Estimates, from a fitted model

Each compound, then its ML-estimated band gap [electron-volts]
Si0.01Ge0.99Te = 0.65
NiLa1.8Y0.2S4 = 1.53
Cu1 Nb2 O9 Sr3 = 2.49
K2IrO3 = 0.36
Al3 Ba3 Nb1 O14 Ti2 (space group P321, #150) = 3.60
Ni3P2Se8 = 1.17
HfSe1.4Te0.6 = 0.63
Sr2.97Sm0.03Al2O6 = 5.46
Cr2 Li2 Se6 Sn1 = 0.85
NaGaGe3Se4.8Te3.2 = 1.54
TlYS0.8O1.2 = 2.30
Br2 I2 Te1 = 1.63
SrGa2Se4 (space group Cccm) = 2.94
Cu1 Hg1 Se4 Si1 Tl1 = 1.43
Na3 P5 S18 Zr2 = 2.50
rubidium tin trichloride (RbSnCl3) (space group P21/m, #11) = 3.52